Estimates, from a fitted model

Columns: ML-estimated melting temperature [kelvin]; ML-estimated Debye temperature [K]; ML-estimated formation enthalpy [eV/atom]; ML-estimated microhardness [GPa]; ML-estimated room-temperature thermal conductivity [W/(cm K)]
Gd2Tl2Ga21Cu9: 920, 301, -0.24, 4.92, 0.23
Bi2CoB2O7: 1300, 371, -1.88, 5.7, 0.019
CeRb3Br6: 940, 133, -2.12, 0.59, 0.0065
VTa2CsTe7 [C2]: 1200, 128, -0.56, 1.76, 0.0077
DyLi3Cl6: 840, 263, -2.31, 0.99, 0.010
Ni0.93Te0.05S0.95: 1300, 377, -0.48, 2.19, 0.10
LaK2I5: 820, 123, -1.71, 0.59, 0.0054
HInS2: 890, 231, -0.52, 2.01, 0.034
CsNbP2Se6: 970, 150, -0.64, 1.66, 0.008
CuCo3C2: 1300, 477, 0.12, 9.0, 0.14
Ba0.9Sn0.1O [Fm-3m]: 1800, 277, -2.76, 4.26, 0.010
potassium tetrafluoroindate (KInF4): 1200, 288, -2.90, 1.14, 0.028
Zr0.7Nb0.3: 1800, 182, -0.05, 2.20, 0.13
La5Mn2: 920, 152, -0.05, 1.35, 0.011
Ir5Tl2 [R-3m]: 1500, 188, 0.23, 4.22, 0.079
Cd8Ce6B9P4Cl9: 1300, 282, -1.16, 3.80, 0.025
FeRbI3: 770, 116, -0.95, 0.71, 0.0066
Mg2As0.79P1.21O7 [C2/m]: 1500, 616, -2.61, 6.9, 0.041
Co2La: 1300, 212, -0.10, 3.59, 0.11
Mn3GaP2: 1200, 408, -0.51, 5.4, 0.068
Gd4Ti3O12 [P-1]: 2100, 483, -3.64, 8.1, 0.020
TiGe: 1800, 473, -0.68, 8.4, 0.078
iodine trifluoride (IF3): 350, 174, -1.33, 1.65, 0.011
cesium selenide (Cs2Se): 920, 114, -1.32, 0.401, 0.0078
Os8In9Gd26: 1400, 196, -0.45, 3.24, 0.021
Tb4TaClO8: 2300, 387, -3.62, 7.4, 0.012
Pd3Cd2: 1400, 255, -0.41, 2.32, 1.1
NiAuV2: 1500, 327, -0.16, 4.58, 0.12
ErYS3: 1800, 295, -2.35, 3.30, 0.016
Cs5NdHfCl12: 1000, 156, -2.41, 0.79, 0.0043
Mg0.97Ga0.99N0.99O4: 1100, 461, -1.72, 3.49, 0.029
CsCSO: 620, 142, -1.16, 1.15, 0.009